README: all listed values are machine-learned estimates of what the stated method would give and should not be cited as calculations or measurements. Some random noise has been added.

ML-predicted r2SCAN predicts the bulk-to-interface segregation energy for the Ga-on-Si substitution at the interface between Ti3Rh5 and SiGe(001) (remark: an idealized interface) to be about -0.3 eV.
Modelling the H interstitial with N at a site normally held by O as its nearest neighbour in hexagonal La2O3 with ML-predicted HSE06, one finds that the pair binding energy (neutral charge states, negative if unbound) is 4.02 eV.
In the case of a vacant Ga site as a nearest neighbour of the Cl_P substitutional defect in zinc-blende GaP, the binding energy (drop in energy from two distant neutral defects to one neutral pair) from ML-predicted HSE06 is 3.5 eV.
Note on SiGe, ordered as zinc blende (the real alloy is random) containing the Ba-on-Ge substitution and interstitial O as nearest neighbours: defect binding energy (pair and separate parts all uncharged, positive means bound) with ML-predicted HSE06 is 2.3 eV.
Going by ML-predicted r2SCAN, the segregation energy (dopant energy at the best interface site minus that inside the semiconductor) for the Pt (fcc)/Ge(001) heterointerface hosting the Be_Ge substitutional defect (remark: an idealized interface) should be about -0.93 eV.
Entry for the Ti_i defect directly beside N on the S sublattice in ZnS (F-43m): ML-predicted HSE06 complex binding energy (sum of the two neutral formation energies minus that of the neutral pair) = 4.2 eV.
For reference, the ML-predicted r2SCAN segregation energy (dopant energy at the best interface site minus that inside the semiconductor) for HfRu (relaxed from COD 1538250) on Si(001) with an interstitial Cu atom at the interface (remark: an idealized interface) is -1.7 eV.
When a pair of adjacent defects in CeO2 comprising a single Cd atom replacing Ce and an extra Li atom between lattice sites is treated with ML-predicted HSE06, the pairing energy (isolated neutral defects minus neutral pair, positive if bound) is 3.5 eV.
The table lists the ML-predicted r2SCAN relaxed separation work for the CuPd(110)-on-YF3(001) (β-YF3 structure) interface carrying O impurities at 2.3e14 cm⁻² (remark: not checked against measurements) as 0.5 J/m2.
Next is a layer of RuAl(110) on a substrate of Re-ended rhenium diboride-type ReB2(0001) with 2.9 Cl atoms per square nanometre sandwiched between them (remark: not checked against measurements), where ML-predicted r2SCAN puts the work of separation (relaxed, with the impurity staying on whichever surface gives the lower energy) at 1.7 J/m2.
